# Neural-network predictions (not simulated directly)

Task: estimate the ML-r2SCANh result for Ag3Zn2Al3Mg8S16 (Imm2).
Answer: ion-clamped dielectric constant 4.4

Task: estimate the ML-HSE06 result for KUO3I (P21/m).
Answer: ion-clamped dielectric constant 3.7

Task: estimate the ML-r2SCAN+U and HSE06 result for IrFeF6 (R-3).
Answer: ion-clamped dielectric constant 3.1

Q: What does ML-r2SCAN and r2SCAN+rVV10 give for SnAg2K2Te4 (P21)?
A: The ion-clamped dielectric constant is 7.4.

Q: What does ML-r²SCAN give for AuBr (F-43m)?
A: The ε∞ (r2SCAN) is 5.3.

Q: What does ML-HSE06 give for AcGe2TaO8 (I-4m2)?
A: The ion-clamped dielectric constant is 3.8.

Q: What does ML-r²SCAN give for SnGa6Zn5Se9S6 (P31m)?
A: The ε∞ (r2SCAN) is 7.0.

Q: What does ML-r²SCAN give for CoInSr3O6 (R-3c)?
A: The ion-clamped dielectric constant is 4.5.

Task: estimate the ML-r²SCAN result for NbBiO4 (Imm2).
Answer: ion-clamped dielectric constant 5.6

Q: What does ML-r²SCAN give for PbYCuSe3 (Cmcm)?
A: The ion-clamped dielectric constant is 10.

Q: What does ML-r²SCAN give for Ba3Y4O9 (P6322)?
A: The ε∞ (r2SCAN) is 3.9.

Q: What does ML-HSE06, on the structure from r2SCAN+U give for Cr5Sr2As6O16 (Pnma)?
A: The ion-clamped dielectric constant is 3.9.

Q: What does ML-HSE06 give for Sc2Si4O11 (C2/c)?
A: The ion-clamped dielectric constant is 2.9.

Q: What does ML-r²SCAN give for NaYS4 (P2221)?
A: The ion-clamped dielectric constant is 5.6.

Task: estimate the ML-HSE06 result for Sr3Ba9As6N2 (R-3).
Answer: ion-clamped dielectric constant 7.5

Q: What does ML-HSE06 give for Li2CuN2O4Cl2 (Cmce)?
A: The ion-clamped dielectric constant is 2.9.

Q: What does ML-HSE06+D3 give for GeSbSe2F (C2/m)?
A: The ion-clamped dielectric constant is 10.

Q: What does ML-r²SCAN give for BiNa2SbS4 (P1)?
A: The ε∞ (r2SCAN) is 7.2.

Task: estimate the ML-HSE06 result for Rh2RuNi3Y2O11 (P21/c).
Answer: ion-clamped dielectric constant 6.1

Task: estimate the ML-r2SCAN+U and HSE06 result for TaZrCaO6 (C2/c).
Answer: ion-clamped dielectric constant 4.2

Q: What does ML-HSE06 give for La2NI3 (C2/m)?
A: The ion-clamped dielectric constant is 4.9.

Task: estimate the ML-r²SCAN result for ISiAsSe (Pa-3).
Answer: ε∞ (r2SCAN) 6.6

Task: estimate the ML-r²SCAN result for MoSc2O6 (R-3c).
Answer: ε∞ (r2SCAN) 5.8

Task: estimate the ML-r²SCAN result for Ga2CdGeAs4 (I-4).
Answer: ε∞ (r2SCAN) 14

Q: What does ML-HSE06 give for NbTa3S6O24 (P1)?
A: The ion-clamped dielectric constant is 3.2.

Task: estimate the ML-r2SCAN and r2SCAN+rVV10 result for CuInGe2P4 (Pc).
Answer: ion-clamped dielectric constant 13

Task: estimate the ML-HSE06 result for SrGeS2 (P21/c).
Answer: ion-clamped dielectric constant 6.0

Task: estimate the ML-HSE06 result for CrNiO4 (Cmcm).
Answer: ion-clamped dielectric constant 4.5

Q: What does ML-r2SCAN and HSE06 give for LaGaOS2 (Pca21)?
A: The ion-clamped dielectric constant is 5.2.

Task: estimate the ML-r²SCAN result for Bi6CdCa2SrO13 (R-3m).
Answer: ion-clamped dielectric constant 4.7

Task: estimate the ML-r2SCAN and HSE06 result for Sc4Cu3Sr3O12 (I4/mcm).
Answer: ion-clamped dielectric constant 4.2

Task: estimate the ML-HSE06 result for ZnCd2Te2S (C2).
Answer: ion-clamped dielectric constant 6.7